Estimates, from a fitted model

For each compound: ML-estimated heat of formation [eV per atom]; ML-estimated coefficient of thermal expansion [10⁻⁶/K]; ML-estimated Debye temperature [K]; ML-estimated thermal conductivity κ [W/mK]
Fe2S3 | -0.54 18.1 376 5.1
Cs2LaCl5 | -2.6 32.1 166 0.69
Mn3Sn16Ir3 | -0.19 15.0 246 10.6
tetragonal PbMo0.79W0.21O4 (I4_1/a) | -1.8 16.0 237 1.46
Be2SnO4 | -2.6 6.2 670 13.9
Na8Cr3MoO16 | -2.0 24.8 370 2.15
Cs2FeF5 | -2.8 24.5 204 1.45
Br4O | -0.12 38.5 118 0.96
KAu2I7 | -0.36 36.1 100 0.432
La2Zr2S7 | -2.1 12.9 305 1.08
CeIn | -0.58 13.8 179 6.4
Nd4O3N2 | -2.8 9.9 346 2.27
ScSiNi2 | -0.75 12.6 457 15.7
Na0.02Ni0.98O | -1.3 11.2 597 22.9
Na3MoN3 | -0.47 23.5 389 4.07
Lu4ZnNi | -0.35 12.9 205 3.48